Estimates for ideal, clean interfaces

Q: What does ML-estimated r²SCAN+rVV10 give for the Cd(0001)/hexagonal CdS(10-10) interface (remark: this method failed a lab check: work of separation)?
A: The work of interfacial separation is 0.61 J m⁻².

Q: What does ML-estimated r²SCAN+rVV10 give for the ThP(100)/Ag3PO4(100) interface (remark: this method failed a lab check: work of separation)?
A: The work of interfacial separation is 2.35 J m⁻².

Q: What does ML-estimated r²SCAN+rVV10 give for the interface between Li(110) and B-terminated ZrB2(0001) (remark: this method has passed no lab check, and failed one on pairs that react)?
A: The work of separation (WoS) is 4.38 J m⁻².

Q: What does ML-estimated r²SCAN+rVV10 give for the interface between Hf(0001) and B-terminated MgB2(10−14) (remark: this method has passed no lab check, and failed one on pairs that react)?
A: The work of separation (WoS) is 3.52 J m⁻².

Task: estimate the ML-estimated r²SCAN+rVV10 result for Fm-3m PtIn2(110) on C2/c LuNbO4(110) (remark: this method failed a lab check: work of separation).
Answer: work of interfacial separation 0.83 J m⁻²

Task: estimate the ML-estimated r²SCAN+rVV10 result for Fm-3m Pt(111) on I4/mmm NbPd3(101).
Answer: work of interfacial separation 5.67 J m⁻²

Q: What does ML-estimated r²SCAN+rVV10 give for the HfO2(011) (Pbca)/Rb2PtC2(10-10) interface?
A: The work of interfacial separation is 0.86 J m⁻².

Task: estimate the ML-estimated r²SCAN+rVV10 result for the LiGa(111)/ZrS(001) interface.
Answer: work of interfacial separation 0.66 J m⁻²